Compound	Symmetry	Method	Remark	Bandgap pressure coefficient α_P [meV/GPa]
Sr4Se3O	P31	ML-r2SCAN+rVV10	-	12
Ba6RaSrO8	I4/mmm	ML-r²SCAN	-	-42
Gd6Hf2SnS15	R3c	ML-r²SCAN	-	7
francium rubidium cobalt fluoride Fr2RbCoF6	I4/mcm, #140	ML-r2SCAN+U	-	-6
SrNi3(SO3)4	R32, #155	ML-r2SCAN+U	-	20
Mg2YCu2CoO7	Pmmm, #47	ML-r2SCAN+U	-	-3
samarium magnesium phosphide SmMg3P3	P6_3/mmc, #194	ML-r²SCAN	4f levels left out	-33
lutetium bismuth vanadium oxide LuBiV2O8	I-4m2, #119	ML-r²SCAN	-	-24